Approximate values: calculated results with some random noise added.

In the case of the Ir Σ11(113) grain boundary with O at interstitial site 1, the average segregation energy per defect from approximate HSE06 (Ansatz, on a learned potential's structure, mesh ang: 24) is about -2.66 eV.
Based on approximate r2SCAN (VASP, on a learned potential's structure, coarse mesh), the average segregation energy per defect for a Σ5(210) grain boundary in copper with carbon atoms occupying interstices 1 and 2 is estimated at -1.61 eV.
This section concerns the Σ5(210) grain boundary of Rh doped interstitially with O at site 1, whose average segregation energy per defect in approximate r2SCAN (VASP, on a learned potential's structure, cutoff ev: 450, mesh ang: 32, semicore: True) is about -1.22 eV.
Within approximate r²SCAN, the average segregation energy per defect for a Σ11(332) grain boundary in Rh, second form, with C in hole 1 and S for its roomy atom and C for its tight atom comes to -0.26 eV.
Approximate r²SCAN average segregation energy per defect for Rh Σ7(123) GB + H_i (site 1) + S_i (site 3) + H_Rh (loose site) + P_Rh (tight site): -1.10 eV.
Next is the Ru (10$\bar{1}$1) GB + S interstitial (site #2), where approximate r²SCAN puts the average segregation energy per defect at -1.54 eV.
Within approximate r²SCAN, the average segregation energy per defect for a Σ = 11 (113) boundary in molybdenum containing one S interstitial at position 1 and one C interstitial at position 3 comes to about -2.42 eV.
Question: For a Σ27(115) grain boundary in Ir with Si in hole 1, what is the average segregation energy per defect in approximate r2SCAN (VASP, on a learned potential's structure, coarse mesh)? Answer: about -1.1 eV.
At the approximate r2SCAN (VASP, on a learned potential's structure, cutoff ev: 450, mesh ang: 32, semicore: True) level, the average segregation energy per defect for the Ru (10$\bar{1}$3) GB + P interstitial (site #1) is -0.93 eV.
The short answer is that the approximate r²SCAN average segregation energy per defect for the F-doped Rh Σ9(221) grain boundary (F replacing Rh at the open site) is -2.1 eV.
The average segregation energy per defect that approximate r²SCAN assigns to the Σ5(310) grain boundary of W doped interstitially with P at site 3 is about -3.40 eV.
Entry for the Cl-doped W Σ9(114) GB (configuration 2, dopant in place of the host atom with large free volume): approximate r2SCAN (Ansatz, on a learned potential's structure, grain ang: 15, mesh ang: 32, relaxed ang: 10) average segregation energy per defect = about -2.37 eV.
With approximate r²SCAN, the average segregation energy per defect for a (11$\bar{2}$2) grain boundary in ruthenium with interstitial carbon at both site 2 and site 3 is -1.09 eV.
For Rh Σ7(123) GB + H_i (site 1) + P_i (site 3) + H_Rh (loose site) + S_Rh (tight site), we find the approximate r2SCAN (VASP, on a learned potential's structure, cutoff ev: 450, mesh ang: 32, semicore: True) average segregation energy per defect to be about -0.79 eV.
Here the average segregation energy per defect for the Ru (11$\bar{2}$4) GB + S interstitial (site #1) is given by approximate r²SCAN as -2.83 eV.
When the S-doped W Σ5(310) grain boundary (interstitial site 1, 2× cell) is treated with approximate r2SCAN (VASP, on a learned potential's structure, coarse mesh), the average segregation energy per defect is about -3.28 eV.
What does approximate r2SCAN (Ansatz, relaxing) give for the average segregation energy per defect of a (20-21) grain boundary in Ru with O in hole 1 and C in hole 3 and F for its roomy atom? -1.7 eV.
